Machine-learning estimates, not calculations

monoclinic HfO$_2$ (P2$_1$/c, monoclinic), rhenium–tantalum complex (Re$_{Hf}$–Ta$_{Hf}$)
functional: ML-estimated HSE06 hybrid DFT
binding energy E$_b$ (Re$_{Hf}^{3+}$ + Ta$_{Hf}^{+}$ → (Re$_{Hf}$-Ta$_{Hf}$)$^{4+}$, energy released on pairing): -0.52 eV